Machine-learning estimates, not calculations

Compound & Method & Remark & Result \\
\hline
Pnnm CaBr2(100) on I4/mmm Ba2ZnN2(101) & estimated r²SCAN+rVV10 & - & ideal work of separation (W$_{sep}$) 0.32 J m-2 \\
BAs(111)B/ZrCl$_2$(0001) stack & estimated r²SCAN+rVV10 & - & ideal work of separation (W$_{sep}$) 0.34 J m-2 \\
LiF(110) covered by Co(0001) & estimated r²SCAN+rVV10 & this method failed a lab check: a work of adhesion's change between two substrates & separation work 0.59 J m-2 \\
R3m BaTiO3(11-20) on P21/c ZrO2(110) & estimated r²SCAN+rVV10 & - & ideal work of separation (W$_{sep}$) 1.42 J m-2 \\
P63/mmc Be(10-11) on P4/mmm CoPt(100) & estimated r²SCAN+rVV10 & - & ideal work of separation (W$_{sep}$) 4.53 J m-2 \\
Ni$_5$Ge$_3$(100)/BaF$_2$(110) stack & estimated r²SCAN+rVV10 & this method failed a lab check: work of separation & ideal work of separation (W$_{sep}$) 0.55 J m-2 \\
Zr(10$\bar{1}$0)/ScTaO$_4$(110) stack & estimated r²SCAN+rVV10 & this method failed a lab check: work of separation & ideal work of separation (W$_{sep}$) 2.65 J m-2 \\
HfRu(110)/Cr(110) stack & estimated r²SCAN+rVV10 & - & ideal work of separation (W$_{sep}$) 4.02 J m-2 \\
ThIr$_5$(0001)/cubic HfO$_2$(111) stack & estimated r²SCAN+rVV10 & this method failed a lab check: work of separation & ideal work of separation (W$_{sep}$) 1.7 J m-2 \\
Im-3m Fe(100) on R-3m NaHoS2(10-14) & estimated r²SCAN+rVV10 & this method failed a lab check: work of separation & ideal work of separation (W$_{sep}$) 1.55 J m-2 \\
Ia-3 Lu2O3(100) on Fm-3m MgS(100) & estimated r²SCAN+rVV10 & - & ideal work of separation (W$_{sep}$) 0.95 J m-2 \\
FePt(101)/Rh(100) stack & estimated r²SCAN+rVV10 & - & ideal work of separation (W$_{sep}$) 4.32 J m-2 \\
Ir$_4$Si$_5$(100)/TiSi$_2$(010) (Cmcm) stack & estimated r²SCAN+rVV10 & - & ideal work of separation (W$_{sep}$) 2.99 J m-2 \\
MgSiN$_2$(100) covered by V(110) & estimated r²SCAN+rVV10 & this method failed its lab check & separation work 2.97 J m-2 \\
Cu$_3$Au(110)/SrRuO$_3$(010) stack & estimated r²SCAN+rVV10 & - & ideal work of separation (W$_{sep}$) 2.35 J m-2 \\
SrAg$_5$(0001)/Re(10$\bar{1}$1) stack & estimated r²SCAN+rVV10 & - & ideal work of separation (W$_{sep}$) 3.06 J m-2 \\